ML-r²SCAN predicts that a-GeSeS (atomic ratio Ge:Se:S = 15:48:37) (remark: a learned potential made the glass) has a static dielectric constant of 6.43.
ML-RPBE predicts that the (10-11) facet of Rh8In2Cr7La5 in P6_3/mmc has a ΔE_H (RPBE) of -0.62 eV.
ML-PBEsol predicts that Mg26LiSe26I in F-43m has a predicted E_gap of 2.41 eV.
ML-r²SCAN gives Pb3Y2Sn3S12 in Pmc21 a K0 of 55 GPa.
ML-r²SCAN predicts that MgLa6Ge2S14 in P3 has an effective mass of holes of 1.52 mₑ.
ML-r²SCAN predicts that a-Al2O3 covered by crystalline Ca3AlN4 (remark: a learned potential made the glass) has an unrelaxed interfacial separation energy per unit area of 2.56 J/m^2.
ML-PBEsol predicts that HfZr6Zn2 in P-1 has a G-modulus of 39.8 GPa.
ML-r²SCAN gives Tl2SnSe3 in P-1 a G-modulus of 6.5 GPa.
ML-r2SCAN+rVV10 with HSE06 band edges gives nickel monoaluminide (110)/Pb-terminated tetragonal perovskite-type lead titanate (100) an electron Schottky barrier of 1.00 eV.
ML-r2SCAN+rVV10 predicts that the (0001) surface of V6CuSe10S4 in R3 has an E_surf of 0.19 J/m^2.
ML-PBEsol+SOC gives PdY2 in C2/m a ρ(300 K) of 89 μΩ·cm.
ML-HSE06+SOC predicts that the In0.25Al0.75N/In0.1875Al0.375Ga0.4375N interface on a (0001) Al0.125Ga0.875N substrate (remark: this method failed a lab check) has a conduction band offset (In0.1875Al0.375Ga0.4375N relative to In0.25Al0.75N) of -0.18 eV.
ML-HSE06+SOC gives In0.9375Ga0.0625As/In0.5625Al0.4375As0.5Sb0.5 on InAs(001) (remark: this method failed a lab check) a valence band offset (In0.9375Ga0.0625As relative to In0.5625Al0.4375As0.5Sb0.5) of -0.18 eV.
ML-r2SCAN with HSE06 band edges predicts that NbZn3/diamond(100) (remark: this method failed a lab check) has an electron Schottky barrier of 4.18 eV.
ML-r2SCAN+rVV10 with HSE06 band edges predicts that F-43m ZnS(110) on R-3m RbLuSe2(10-14) has a valence band offset (ZnS relative to RbLuSe2) of -0.90 eV.
ML-HSE06 gives Bi3Nb2Cu3 in P6_3/mcm a predicted E_gap of 0.00 eV.